# Machine-learning estimates for known or invented materials (not first-principles results)

Calculations on the V₂O₅(001) (shcherbinaite structure)–Ru(0001) interface with ML-r2SCAN+rVV10 with HSE06 band edges yield a Schottky barrier to the conduction band of 0.48 eV.

Calculations on a Fe₃Pt₄Ga(112) slab (No. 47) with ML-r²SCAN yield a N adsorption energy (r2SCAN) of 0.09 eV.

Calculations on Ba4YNp3O12 (C2/m) with ML-r²SCAN yield a hole effective mass m_h* of 15.1 m_0.

With ML-r²SCAN, we obtain for VW6Pa (P4/mmm) a G-modulus of 96 GPa.

With ML-HSE, we obtain for AsP₄O₁₁ (No. 199) an estimated bandgap energy of 2.18 eV.

Calculations on CoAlO₃ (No. 12) with ML-r²SCAN yield an ε(0) of 8.9.

With ML-r2SCAN+rVV10, we obtain for a copper indium telluride(010) slab (No. 26) an ionization energy of 4.75 eV.

With ML-r2SCAN on a learned potential's paths, we obtain for N vacancy migration in Ti₇TaN₈ (No. 225) (path: the easiest) a diffusion barrier of 3.33 eV.

Calculations on Mn₂Ga₂WO₁₀ (No. 65) with ML-PBEsol+U (remark: without LO-TO splitting) yield a top zone-centre optical mode of 849 cm⁻¹.

With ML-HSE, we obtain for Cs₂CeO₃F₃ (No. 186) an estimated bandgap energy of 3.65 eV.

With ML-r2SCAN+rVV10, we obtain for Y₄₃C₂₆N₂₄H₇ glass (density 2.313 g/cm³) (remark: a learned potential made the glass) a formation energy of -1.02 eV atom⁻¹.

With ML-r2SCAN+rVV10, we obtain for CuFe₈H₁₆S₄Br (No. 79) an estimated bandgap energy of 0.32 eV.